Surrogate-model predictions for known or invented materials (not simulated directly):

When a Ta (110) contact to monolayer MoSi2N4 is calculated with ML-r2SCAN+rVV10, the unrelaxed work of separation is 0.35 J/m². When monolayer PtSe2 on Pd(110) is calculated with ML-r2SCAN+rVV10, the unrelaxed work of separation is 1.77 J/m². When a Co (0001) contact to monolayer WSi2N4 is calculated with ML-r2SCAN+rVV10, the unrelaxed work of separation is 0.47 J/m². When a TaN (110) contact to monolayer phosphorene is calculated with ML-r2SCAN+rVV10, the unrelaxed work of separation is 3.22 J/m². We ran ML-r2SCAN+rVV10 on a NbN (100) contact to monolayer WS2 and found that its unrelaxed work of separation is 1.01 J/m². When a TaSe2 contact to monolayer SnSe is calculated with ML-r2SCAN+rVV10, the unrelaxed work of separation is 0.42 J/m². When a Ru (10-10) contact to monolayer GaS is calculated with ML-r2SCAN+rVV10, the unrelaxed work of separation is 1.39 J/m². When an Ir (111) contact to monolayer Bi2Te3 is calculated with ML-r2SCAN+rVV10, the unrelaxed work of separation is 1.63 J/m². We ran ML-r2SCAN+rVV10 on a TiC (100) contact to monolayer ZrNCl and found that its unrelaxed work of separation is 0.37 J/m². When monolayer α-In2Se3 (octahedral In down) on Bi(0001) is calculated with ML-r2SCAN+rVV10, the unrelaxed work of separation is 0.35 J/m². We ran ML-r2SCAN+rVV10 on an Al (110) contact to monolayer BiOBr and found that its unrelaxed work of separation is 0.31 J/m². When a W (100) contact to monolayer Bi2Se3 is calculated with ML-r2SCAN+rVV10, the unrelaxed work of separation is 5.32 J/m². When a Cu (100) contact to monolayer MoSi2N4 is calculated with ML-r2SCAN+rVV10, the unrelaxed work of separation is 0.50 J/m². We ran ML-r2SCAN+rVV10 on a Pb (111) contact to monolayer WSi2N4 and found that its unrelaxed work of separation is 0.31 J/m². When a NiTe2 contact to monolayer WSSe (Se side down) is calculated with ML-r2SCAN+rVV10, the unrelaxed work of separation is 0.30 J/m². When monolayer arsenene on Os(0001) is calculated with ML-r2SCAN+rVV10, the unrelaxed work of separation is 1.97 J/m². We ran ML-r2SCAN+rVV10 on monolayer InSe on Cd(10-10) and found that its unrelaxed work of separation is 0.34 J/m². When an Al (110) contact to monolayer SnO is calculated with ML-r2SCAN+rVV10, the unrelaxed work of separation is 0.63 J/m². We ran ML-r2SCAN+rVV10 on a HfN (100) contact to monolayer α-In2Se3 (tetrahedral In down) and found that its unrelaxed work of separation is 2.12 J/m². We ran ML-r2SCAN+rVV10 on a Ru (10-10) contact to monolayer WSi2N4 and found that its unrelaxed work of separation is 0.61 J/m². We ran ML-r2SCAN+rVV10 on a Cr (110) contact to monolayer BiOCl and found that its unrelaxed work of separation is 1.52 J/m². When a Ru (10-10) contact to monolayer h-BN is calculated with ML-r2SCAN+rVV10, the unrelaxed work of separation is 0.74 J/m². We ran ML-r2SCAN+rVV10 on a Cr (110) contact to monolayer WSe2 and found that its unrelaxed work of separation is 1.42 J/m². We ran ML-r2SCAN+rVV10 on a NiAl (110) contact to monolayer BiOI and found that its unrelaxed work of separation is 0.29 J/m². When monolayer SnO on Cu3Au(111) is calculated with ML-r2SCAN+rVV10, the unrelaxed work of separation is 1.19 J/m². When a Hf (0001) contact to monolayer GaTe is calculated with ML-r2SCAN+rVV10, the unrelaxed work of separation is 1.83 J/m². We ran ML-r2SCAN+rVV10 on a Cr (110) contact to monolayer ZrS2 and found that its unrelaxed work of separation is 2.90 J/m². When monolayer MoS2 on HfSiS is calculated with ML-r2SCAN+rVV10, the unrelaxed work of separation is 0.30 J/m². We ran ML-r2SCAN+rVV10 on a TaS2 contact to monolayer PdSe2 and found that its unrelaxed work of separation is 0.31 J/m². We ran ML-r2SCAN+rVV10 on a RuO2 (110) contact to monolayer α-In2Se3 (tetrahedral In down) and found that its unrelaxed work of separation is 0.40 J/m². We ran ML-r2SCAN+rVV10 on a Mg (10-10) contact to monolayer α-In2Se3 (octahedral In down) and found that its unrelaxed work of separation is 2.40 J/m².